* K2BaPbBi2(0 1 0) in #26: ML-r2SCAN E_vac − E_VBM 2.3 eV
* glassy 71.8SiO2-19.2Al2O3-9Y2O3 (mol%): ML-r2SCAN+rVV10 (remark: a learned potential made the glass) Young's modulus E 85 GPa